Estimates for ideal, clean interfaces

Formula	Functional	Remark	Work of separation [J/m²]
MoTe2(001) [P2_1/m]/CsS(101) [Immm] interface	surrogate r2SCAN+rVV10	this method failed a lab check: work of separation	0.26
NbFeSb(100) [F-43m]/BaZrO3(100) [Pm-3m] interface	surrogate r2SCAN+rVV10	-	1.54
Ni2B(101) [I4/mcm]/In2Ge2O7(010) [C2/m] interface	surrogate r2SCAN+rVV10	this method failed a lab check: work of separation	1.81
HfIr3(110) [Pm-3m]/NbGa3(001) [I4/mmm] interface	surrogate r2SCAN+rVV10	-	4.69
Ca(100) [Fm-3m]/Cs(110) [Im-3m] interface	surrogate r2SCAN+rVV10	-	0.34
HoRh(100) [Pm-3m]/ZrH2(101) [I4/mmm] interface	surrogate r2SCAN+rVV10	-	2.89
CdF2(110) [Fm-3m]/AlP(110) [F-43m] interface	surrogate r2SCAN+rVV10	-	2.07
BaNbO3(111) [Pm-3m]/MoC(11-20) [P-6m2] interface	surrogate r2SCAN+rVV10	-	3.76